ML estimates for real and hypothetical materials (not first-principles results).

When tetragonal PuPb (space group P4/mmm) is calculated with ML-PBEsol + spin-orbit coupling, the phonon-limited resistivity at 300 K is 70 μΩ cm.

We ran ML-r2SCAN meta-GGA on trigonal MoAlSi (space group P3_212) and found that its phonon-limited resistivity at 300 K is 48 μΩ cm.

We ran ML-r2SCAN meta-GGA on Gd5Ge3C (space group P63/mcm) and found that its phonon-limited resistivity at 300 K is 183 μΩ cm.

We ran ML-DFT (PBEsol) on monoclinic Nb2ZrC2 (space group C2/m) and found that its phonon-limited resistivity at 300 K is 25.3 μΩ cm.

We ran ML-r2SCAN meta-GGA on tetragonal V5MoAl2 (space group P-4m2) and found that its phonon-limited resistivity at 300 K is 114 μΩ cm.

When monoclinic MnFe2Pt12S24 (space group P2_1) is calculated with ML-DFT (PBEsol), the phonon-limited resistivity at 300 K is 92 μΩ cm.

We ran ML-r2SCAN meta-GGA on rhombohedral Co8Ni24Pt3Rh4 (space group R3m) and found that its phonon-limited resistivity at 300 K is 7.3 μΩ cm.

When tetragonal AuGeSb2 (space group I-42d) is calculated with ML-r2SCAN meta-GGA, the phonon-limited resistivity at 300 K is 58 μΩ cm.

When monoclinic Ti2Te3MoSe (space group Pm) is calculated with ML-r2SCAN meta-GGA, the phonon-limited resistivity at 300 K is 173 μΩ cm.

We ran ML-DFT (PBEsol) on tetragonal V2Fe3Si (space group I4_1/amd) and found that its phonon-limited resistivity at 300 K is 50 μΩ cm.

When orthorhombic Ti3SiN (space group Cmcm) is calculated with ML-r2SCAN meta-GGA, the phonon-limited resistivity at 300 K is 28.0 μΩ cm.

When orthorhombic MnSi2O (space group Cmmm) is calculated with ML-r2SCAN meta-GGA, the phonon-limited resistivity at 300 K is 38.2 μΩ cm.

We ran ML-r2SCAN meta-GGA on orthorhombic SrPdSn4 (space group Cmcm) and found that its phonon-limited resistivity at 300 K is 33.5 μΩ cm.

When monoclinic Rb4OCl (space group C2/c) is calculated with ML-r2SCAN meta-GGA, the phonon-limited resistivity at 300 K is 23.9 μΩ cm.

We ran ML-DFT (PBEsol) on tetragonal LaGdBe2Ni2Pt6 (space group P4/mmm) and found that its phonon-limited resistivity at 300 K is 16.9 μΩ cm.

When tetragonal Sb3As2S (space group P4/mnc) is calculated with ML-r2SCAN meta-GGA, the phonon-limited resistivity at 300 K is 29.5 μΩ cm.

We ran ML-r2SCAN meta-GGA on monoclinic Nb3Mn8Zn (space group Cm) and found that its phonon-limited resistivity at 300 K is 128 μΩ cm.

When cubic Fe3Ga7 (space group Im-3m) is calculated with ML-r2SCAN meta-GGA, the phonon-limited resistivity at 300 K is 74 μΩ cm.

We ran ML-PBEsol + spin-orbit coupling on trigonal AlSn7SbIr7 (space group P-31m) and found that its phonon-limited resistivity at 300 K is 27.3 μΩ cm.

We ran ML-r2SCAN meta-GGA on orthorhombic La4GaCoN6 (space group Immm) and found that its phonon-limited resistivity at 300 K is 88 μΩ cm.

When tetragonal Mg5Rh4Ge10 (space group P4/mbm) is calculated with ML-DFT (PBEsol), the phonon-limited resistivity at 300 K is 64 μΩ cm.

When Sc5PSe4 (space group Immm) is calculated with ML-r2SCAN meta-GGA, the phonon-limited resistivity at 300 K is 37.4 μΩ cm.

We ran ML-PBEsol + spin-orbit coupling on orthorhombic Ni3Sb5Rh2S5 (space group Cmm2) and found that its phonon-limited resistivity at 300 K is 76 μΩ cm.

When NbVB2 (space group Amm2) is calculated with ML-r2SCAN meta-GGA, the phonon-limited resistivity at 300 K is 12.5 μΩ cm.